# Neural-network predictions for materials that may not exist (not calculations)

compound & space group & system & theory & remark & result \\
\hline
Ca$_2$CuMg$_2$P$_3$ & P6$_3$/mmc, hexagonal & substitutional Fe on the Cu site (FeCu) & ML-HSE & further charges may be stable & (+1/0) donor level above the valence band 0.44 eV \\
P3$_1$21 AlPO$_4$(10-10) on top of P-3m1 HfSe$_2$(0001) & - & - & ML-r2SCAN+rVV10 with HSE06 band edges & - & valence band offset of AlPO$_4$ with respect to HfSe$_2$ -4.95 eV \\
LaGaAlN$_3$ & Cc, monoclinic & - & ML-r²SCAN & - & direction-averaged phonon thermal conductivity of the isotopically pure crystal at 300 K from the Boltzmann transport equation with r2SCAN 10.6 W m⁻¹ K⁻¹ \\
HfPt$_4$In$_3$ & I4/mmm, tetragonal & - & ML-r²SCAN & - & modulus of rigidity (G) 50 GPa \\
Ti$_3$SnN & Pm-3m, cubic & - & ML-r²SCAN & - & intrinsic resistivity at 300 K 65 μΩ·cm \\
Gd$_2$Mn$_3$Te$_3$O$_{18}$ & R32, rhombohedral & - & ML-HSE & - & estimated VBM–CBM gap 3.99 eV \\
TaCr$_2$ contact on GaP(110) & - & - & ML-r2SCAN with HSE06 band edges & this method failed a lab check & electron Schottky barrier 1.10 eV \\
Fm-3m Pt(100) on P6$_3$/m Nb$_3$S$_4$(10-10) & - & - & ML-r2SCAN+rVV10 & this method failed a lab check & work of separation 2.61 J m⁻² \\